Approximate values: calculated results with some random noise added.

The entry for Ge in place of Al or Ga at the interface of Al0.25Ga0.75N on GaN(0001) (0.95×10¹⁴ per cm²) records the approximate r2SCAN meta-GGA E_seg (relative to bulk Al0.25Ga0.75N) as -0.06 eV.
Turning to Se substituting for As or P at the In0.5Al0.5As/InP(001) interface (0.72×10¹⁴/cm²), the approximate r2SCAN meta-GGA E_seg (relative to bulk InP) amounts to 0.0 eV.
The entry for interstitial Cl at the Ge/Si0.25Ge0.75(001) interface (1.59×10¹⁴/cm²) (remark: another sort of site lies lower; the alloy is an ordered stand-in) records the approximate HSE06 hybrid DFT E_seg (relative to bulk Si0.25Ge0.75) as -0.04 eV.
Method: approximate r2SCAN meta-GGA; property: E_seg (relative to bulk GaN); structure: Se_N at the AlN/GaN(0001) interface (2.85×10¹⁴/cm²); value: about 0.05 eV.
With exchange and correlation described by approximate HSE06 hybrid DFT, the solute segregation energy ΔE_seg referenced to a bulk-like site in Ge for arsenic replacing germanium or silicon at the interface of Si0.5Ge0.5 grown on (001)-oriented germanium (1.55×10¹⁴/cm²) (remark: the alloy is an ordered stand-in) is -0.14 eV.
The approximate r2SCAN meta-GGA data give the solute segregation energy ΔE_seg referenced to a bulk-like site in Si for Te replacing Ge or Si at the interface between Ge and the Si(110) substrate (1.59×10¹⁴/cm²) as about -0.1 eV.
For an interfacial Te_Ge or Te_Si defect in the Si0.75Ge0.25/Si(110) heterostructure (1.19×10¹⁴/cm²) (remark: the alloy is an ordered stand-in), approximate HSE06 hybrid DFT gives the E_seg (relative to bulk Si0.75Ge0.25) as 0.0 eV.
Turning to Pb replacing Ge or Si at the interface between Ge and the Si(001) substrate (1.69×10¹⁴/cm²), the approximate HSE06 hybrid DFT solute segregation energy ΔE_seg referenced to a bulk-like site in Ge amounts to 0.02 eV.
The approximate r2SCAN meta-GGA result for the E_seg (relative to bulk GaSb) of Ge in place of Ga at the interface of InAs on GaSb(001) (1.33×10¹⁴ per cm²) is about 0.0 eV.
For interstitial Na at the Ge/Si(001) interface (1.69×10¹⁴/cm²), the solute segregation energy ΔE_seg referenced to a bulk-like site in Ge expected from approximate r2SCAN meta-GGA is about -0.08 eV.
This section concerns interstitial oxygen at the interface of Si0.5Ge0.5 grown on (001)-oriented silicon (0.84×10¹⁴/cm²) (remark: the alloy is an ordered stand-in), whose E_seg (relative to bulk Si0.5Ge0.5) in approximate r2SCAN meta-GGA is 0.1 eV.
Next is P in place of Sb at the interface of InAs on GaSb(001) (0.66×10¹⁴ per cm²), where approximate r2SCAN meta-GGA puts the E_seg (relative to bulk GaSb) at -0.16 eV.
